Predictions of a model fitted to DFT for possibly hypothetical materials (not calculations).

When PaIBr6 in C2/m, #12 is calculated with ML-r2SCAN+rVV10, the cohesive energy per atom is 3.2 eV per atom.

When Sn12NiSi3 in Pm-3m is calculated with ML-r²SCAN, the cohesive energy per atom is 3.4 eV per atom.